Surrogate-model predictions for possibly hypothetical materials (not calculations)

We ran ML-HSE06 with spin–orbit coupling on the AlGaAs (18.75% Al)–AlGaP (50% Al) heterointerface on AlAs0.3125P0.6875(001) (remark: this method failed a lab check) and found that its conduction band discontinuity ΔE_c (positive if higher in the second layer) is -0.31 eV.
We ran ML-HSE06 with spin–orbit coupling on the MgSe–InAlSb (12.5% In) heterointerface on Al0.375Ga0.625Sb(001) (remark: this method failed a lab check) and found that its conduction band discontinuity ΔE_c (positive if higher in the second layer) is 0.32 eV.
We ran ML-HSE06 with spin–orbit coupling on GaAs/Al0.1875Ga0.8125As0.25Sb0.75 on Al0.5Ga0.5Sb(001) (remark: this method failed a lab check) and found that its conduction band discontinuity ΔE_c (positive if higher in the second layer) is 0.63 eV.
We ran ML-HSE06 with spin–orbit coupling on the SiGe (87.5% Ge)–AlGaAs (68.75% Al) heterointerface on GaAs(001) (remark: this method failed a lab check) and found that its conduction band discontinuity ΔE_c (positive if higher in the second layer) is 0.15 eV.
We ran ML-HSE06 with spin–orbit coupling on the SiSn (9.375% Sn)–SiGe (25% Ge) heterointerface on GaAs(001) (remark: this method failed a lab check) and found that its conduction band discontinuity ΔE_c (positive if higher in the second layer) is -0.01 eV.
When the AlGaSb (31.25% Al)–Al0.1875Ga0.8125As0.1875P0.8125 heterointerface on InP(001) is calculated with ML-HSE06 with spin–orbit coupling (remark: this method failed a lab check), the conduction band discontinuity ΔE_c (positive if higher in the second layer) is -0.48 eV.
We ran ML-HSE06 with spin–orbit coupling on the ZnSTe (50% Te)–In0.5625Al0.4375As0.9375P0.0625 heterointerface on GaAs0.4375Sb0.5625(110) (remark: this method failed a lab check) and found that its conduction band discontinuity ΔE_c (positive if higher in the second layer) is -0.31 eV.
When GaSb/Al0.625Ga0.375Sb on InP(001) is calculated with ML-HSE06 with spin–orbit coupling (remark: this method failed a lab check), the conduction band discontinuity ΔE_c (positive if higher in the second layer) is -0.03 eV.
When the In0.25Al0.1875Ga0.5625As–In0.1875Al0.25Ga0.5625As0.5P0.5 heterointerface on GaAs(001) is calculated with ML-HSE06 with spin–orbit coupling (remark: this method failed a lab check), the conduction band discontinuity ΔE_c (positive if higher in the second layer) is 0.34 eV.
When the Si–Al0.625Ga0.375As0.8125P0.1875 heterointerface on Si0.03Ge0.97(001) is calculated with ML-HSE06 with spin–orbit coupling (remark: this method failed a lab check), the conduction band discontinuity ΔE_c (positive if higher in the second layer) is 0.75 eV.
When the ZnSe–InGaAs (81.25% In) heterointerface on InP(001) is calculated with ML-HSE06 with spin–orbit coupling (remark: this method failed a lab check), the conduction band discontinuity ΔE_c (positive if higher in the second layer) is -0.72 eV.
We ran ML-HSE06 with spin–orbit coupling on the SiGe (84.375% Ge)–ZnSeTe (25% Te) heterointerface on Ge(110) (remark: this method failed a lab check) and found that its conduction band discontinuity ΔE_c (positive if higher in the second layer) is 0.15 eV.